| crystal | symmetry | functional | remark | result |
|---|---|---|---|---|
| Sr₂BiF | P2₁/m | ML-r²SCAN+rVV10 | - | volume 30.0 Å³ per atom |
| NbRhInSn | F4̄3m | ML-DFT-r2SCAN | - | absorption of a small sphere in water (400 to 700 nm) 11.0 μm²/μm³ |
| TlAg₂PSe₂O₂ | Cc | ML-DFT-HSE06 | - | estimated least direct gap with spin-orbit coupling 2.30 eV |
| Zr₆₅B₂₇Al₈ glass | - | ML-DFT-r2SCAN | a learned potential made the glass | mean coordination 11.5 |